Surrogate-model predictions

formula, symmetry, system, theory, remark, result
cubic In2O3, -, P_O-Cr_i pair, estimated HSE06, shallow levels aren't counted, energy of the +7/+5 transition below the conduction band bottom 1.89 eV
α-Ge, -, Sn_Ge-Fe_i pair, surrogate HSE06, shallow levels aren't counted, +1/0 thermodynamic level below the CBM 0.24 eV
monoclinic HfO2, P21/c, Li_Hf-Y_Hf pair, ML-estimated HSE06, shallow levels aren't counted, CBM-referenced depth of ε(0/-1) 4.6 eV
diamond cubic Si, Fd-3m, complex of Zn substituting for Si and a Mn interstitial, estimated HSE06, shallow levels aren't counted, energy of the +1/0 transition below the conduction band bottom 0.71 eV